Approximate values from a learned model

We ran ML-r2SCAN on the (120) surface of HfMgCuSn3S7 (space group Imma) and found that its WF is 4.98 eV.
We ran ML-r2SCAN on tetragonal In5CoP2 (space group No. 140) and found that its predicted band gap is 0.00 eV.
When Mg2Pd9Sb (space group P4/mmm) is calculated with ML-r2SCAN, the plasma energy ħω_p is 3.79 eV.
When the junction between In0.4375Al0.5Ga0.0625As and Ga0.4375Al0.5625As grown on GaAs(001) is calculated with ML-HSE06 + SOC (remark: this method failed a lab check), the valence band step from Al0.5625Ga0.4375As to In0.4375Al0.5Ga0.0625As is 0.18 eV.
We ran ML-r2SCAN+rVV10 with HSE06 band edges on Al(111) on KCl(001) (rock salt structure) and found that its Schottky barrier to the conduction band is 2.68 eV.
When triclinic CaLaAl2Au4 (space group No. 2) is calculated with ML-r2SCAN, the modulus of rigidity is 27.6 GPa.
When C on N's site in Mg2TaN3 (space group C2/m) (in the growth that favours it most) is calculated with ML-r2SCAN with HSE06 band edges (remark: further charges may be stable), the formation energy with the Fermi level at midgap is 1.60 eV.
We ran ML-r2SCAN on the (10-1) surface of SrTi2O2(PO4)2 (space group P21/c) (from the bulk band edges) and found that its VBM depth below vacuum is 7.87 eV.